Machine-learning estimates, not calculations

| Compound | Functional | Remark | Work of separation [J/m²] |
|---|---|---|---|
| Pm-3m ErMg(110) on I41/amd WB(001) | ML-predicted r²SCAN+rVV10 | - | 3.47 |
| film of Pmmn Cu3Sn(100) on Pm-3m NdCd(100) | ML-predicted r²SCAN+rVV10 | - | 2.32 |
| film of Pnnm CuSe2(101) on Pm-3m TmIn3(100) | ML-predicted r²SCAN+rVV10 | - | 2.14 |
| P6/mmm NbB2(0001) on I4/mmm WSi2(001) | ML-predicted r²SCAN+rVV10 | - | 4.88 |
| film of P3221 SiO2(10-10) on R-3 La4Ti3O12(01-12) | ML-predicted r²SCAN+rVV10 | - | 3.29 |
| Zn(0001) on top of MoN-ended δ-MoN-type MoN(11−20) | ML-predicted r²SCAN+rVV10 | this method has passed no lab check, and failed one on pairs that react | 2.08 |
| film of Pmmn Cu3Sn(100) on Pnma LaGaO3(110) | ML-predicted r²SCAN+rVV10 | this method failed a lab check: work of separation | 0.75 |
| film of I4/mmm Y2BiO2(001) on Pca21 PtGeSe(010) | ML-predicted r²SCAN+rVV10 | this method failed a lab check: work of separation | 2.56 |
| film of R-3c ZnCO3(10-14) on Pmmn CrSBr(001) | ML-predicted r²SCAN+rVV10 | - | 0.27 |
| film of Fm-3m Pd(111) on P21/m Pt6Si5(001) | ML-predicted r²SCAN+rVV10 | - | 4.25 |
| film of P6/mmm CoSn(0001) on P63/mmc Ti3SiC2(0001) | ML-predicted r²SCAN+rVV10 | - | 4.72 |
| film of R-3m TlBiS2(10-14) on Pnma LaYO3(100) | ML-predicted r²SCAN+rVV10 | - | 0.96 |